# Neural-network predictions for materials that may not exist

According to ML-DFT (r2SCAN), Li3Cr5Se8 (R-3m) has a formation energy from the elements of -1.0 eV per atom. At the ML-DFT (r2SCAN) level, a-SiO2/(Zr,Sr)Ox/a-HfO2 (Zr:Sr = 75:25 in the interlayer) (remark: a learned potential made the glass; this method failed a lab check; the HfO2 is largely crystalline) shows a threshold-voltage change (ΔVTH) of -0.42 V. At the ML-DFT (r2SCAN) level, ZrAs on GaSb(001) shows an interface energy E_int of 0.8 J/m^2. According to ML-r2SCAN+rVV10 with HSE06 band edges, monolayer WSSe (Se side down) supported on Rh(100) (remark: this method failed a lab check) has a Schottky barrier height for electrons of 1.1 eV. According to ML-DFT (r2SCAN), Ta2Mg5BaO2N6 (Pm) has a static εr of 24. According to ML-DFT (r2SCAN), MoSn2Tl2O8 (Cmce) has a static εr of 16. At the ML model of a learned potential level, amorphous As19Sb10S52Se19 shows a mass density (ρ) of 3.5 g/cm³. At the ML-r2SCAN on a learned potential's paths level, O migration by the vacancy mechanism in Lu2O3 (Ia-3) (charge: -2, path: the easiest) shows a migration barrier Em of 1.1 eV. According to an ML model of the study of adsorption in HSE06+D4 (starting from r2SCAN's structures), the (010) face of YP3O6 (Cmc21) has a HSE06-D4 adsorption energy of OH of 0.7 eV. At the ML-DFT (r2SCAN) level, PdRhCa (Imma) shows a formation energy from the elements of -0.6 eV per atom. At the ML-DFT (r2SCAN) level, AgScS2O8 (C2/m) shows a clamped-ion dielectric permittivity ε(∞) of 2.9. According to ML-r2SCAN with HSE06 band edges, a C-site vacancy (V_{C}) in C9H14O2 (P21) (remark: further charges may be stable) has a (1+/0) level relative to the valence band maximum of 0.6 eV.